Machine-learning estimates, not calculations

We ran ML-r2SCAN+rVV10 on an YP(100)/PdSb2(100) junction and found that its ideal work of separation is 0.8 J m-2.
We ran ML-r2SCAN+rVV10 on a Zr3Te(100)/Ir3Si4(100) junction and found that its ideal work of separation is 3.4 J m-2.